Machine-learning estimates, not calculations

Task: estimate the ML-estimated r2SCAN+rVV10 result for Pm-3m MgAu(111) on Fm-3m CaS(100) (remark: this method failed a lab check: work of separation).
Answer: work of separation 0.89 J/m²